Estimated by a model fitted to DFT

trigonal BaZnO2 (10-12)/tetragonal AlInAs2 (100) [zincblende (110)] by ML-estimated r2SCAN+rVV10 => ideal work of separation 2.1 J m⁻²
cubic RuAl (100)/rhombohedral KLuS2 (10-11) by ML-estimated r2SCAN+rVV10 (remark: this method failed a lab check: work of separation) => ideal work of separation 1.49 J m⁻²
monoclinic CuAl (001)/orthorhombic ZrSi (010) by ML-estimated r2SCAN+rVV10 => ideal work of separation 2.82 J m⁻²
cubic InP (110)/cubic TiPtGe (100) by ML-estimated r2SCAN+rVV10 => ideal work of separation 1.82 J m⁻²
Hf(0001) on YB2(10−11) (aluminium diboride structure) by ML-estimated r2SCAN+rVV10 (remark: this method has passed no lab check, and failed one on pairs that react) => ideal work of separation 3.05 J m⁻²
hexagonal AuSn (10-10)/tetragonal Nb5Se4 (110) by ML-estimated r2SCAN+rVV10 => ideal work of separation 1 J m⁻²
Fm-3m ScS(100) on Pm-3m TiRu(100) by ML-estimated r2SCAN+rVV10 => ideal work of separation 2.71 J m⁻²
hexagonal MgB2 (10-11)/cubic Ni (100) by ML-estimated r2SCAN+rVV10 => ideal work of separation 3.81 J m⁻²
tetragonal ZrO2 (100)/orthorhombic MoO3 (100) by ML-estimated r2SCAN+rVV10 => ideal work of separation 0.63 J m⁻²
Fm-3m LaS(100) on P6/mmm AlB2(0001) by ML-estimated r2SCAN+rVV10 => ideal work of separation 2.36 J m⁻²
cubic YPd3 (100)/orthorhombic CoB (110) by ML-estimated r2SCAN+rVV10 => ideal work of separation 3.81 J m⁻²
cubic ZrN (100)/cubic DyH2 (110) by ML-estimated r2SCAN+rVV10 => ideal work of separation 1.5 J m⁻²
cubic LuIr2 (111)/trigonal Pd3P2S8 (0001) by ML-estimated r2SCAN+rVV10 (remark: this method failed a lab check: work of separation) => ideal work of separation 1.7 J m⁻²
cubic LaMg (100)/cubic NbRh3 (111) by ML-estimated r2SCAN+rVV10 => ideal work of separation 3.3 J m⁻²
orthorhombic Mo2C (010)/cubic HfMo2 (111) by ML-estimated r2SCAN+rVV10 => ideal work of separation 5.34 J m⁻²
cubic Nb3Pt (100)/rhombohedral CaCN2 (01-12) by ML-estimated r2SCAN+rVV10 (remark: this method failed a lab check: work of separation) => ideal work of separation 1.28 J m⁻²
Fm-3m Co2FeAl(100) on Fm-3m RbF(100) by ML-estimated r2SCAN+rVV10 (remark: this method failed a lab check: work of separation) => ideal work of separation 0.36 J m⁻²
cubic YPd3 (111)/cubic YH2 (111) by ML-estimated r2SCAN+rVV10 => ideal work of separation 2.12 J m⁻²
R-3m B13C2(0001) on P6/mmm BaAg5(0001) by ML-estimated r2SCAN+rVV10 => ideal work of separation 2.45 J m⁻²
cubic Cu3TaS4 (100)/SiO2 (001) (P4_32_12) by ML-estimated r2SCAN+rVV10 => ideal work of separation 1.37 J m⁻²
orthorhombic ZrGe (010)/trigonal SrMg2As2 (10-11) by ML-estimated r2SCAN+rVV10 (remark: this method failed a lab check: work of separation) => ideal work of separation 1.54 J m⁻²
tetragonal Ti5Se4 (110)/cubic NaH (100) by ML-estimated r2SCAN+rVV10 (remark: this method failed a lab check: work of separation) => ideal work of separation 0.77 J m⁻²
rhombohedral Bi2Se3 (0001)/rhombohedral Y6WO12 (10-11) by ML-estimated r2SCAN+rVV10 => ideal work of separation 0.55 J m⁻²
hexagonal Nb4AlC3 (0001)/trigonal SiO2 (10-10) by ML-estimated r2SCAN+rVV10 (remark: this method failed a lab check: work of separation) => ideal work of separation 3.16 J m⁻²